# Output of a DFT surrogate (not first-principles results)

trigonal KHg2PbF7 [#150] | ML-DFT-r2SCAN | electron band mass: 0.9 m0
crystalline AlNb electrode on Al2O3 | ML-DFT-r2SCAN (remark: a learned potential made the glass) | ideal work of separation with unrelaxed surfaces: 2.2 J m-2
tetragonal Sc2Zn3Ga3CuAu5 [#121] | ML-DFT-r2SCAN | shear modulus of elasticity: 26 GPa
orthorhombic CoPdP [#64] | ML-DFT-r2SCAN | predicted energy band gap: 0.0 eV